| Compound | Symmetry | Theory | Optical constant n at 589 nm |
|---|---|---|---|
| Ta14Mn5Fe7O50 | #43 | ML-r2SCAN+U shifted to the HSE06 gap | 2.3 |